Estimates for ideal, clean interfaces

Within estimated r²SCAN+rVV10, Fm-3m Cu(111) on P63/mmc SrCuAs(0001) (remark: this method failed a lab check: work of separation) is found to have a work of separation of 1.15 J/m².
Fddd TiSi2(010) on R-3m Cs2O(0001) was studied in estimated r²SCAN+rVV10 (remark: this method failed a lab check: work of separation), where its work of separation equals 0.58 J/m².